Tb substituting for Sn in rhombohedral tin disulfide (SnS2) [R-3m] (in the growth that favours it most) was studied in ML-r2SCAN+rVV10 with HSE06 band edges (remark: further charges may be stable), where its midgap formation energy equals 1.6 eV. Within ML-r2SCAN, Ba₂GaAl₂ [C2/m, monoclinic] is found to have a formation energy per atom of -0.3 eV per atom. Zr₆FeAl₂/Cd₂SeTe(110) was studied in ML-r2SCAN with HSE06 band edges (remark: this method failed a lab check), where its n-type SBH equals -0.3 eV. Within ML-r2SCAN+rVV10 with HSE06 band edges, Cd(0001) bonded to GeO₂(101) (rutile type) is found to have an n-type SBH of 0.4 eV.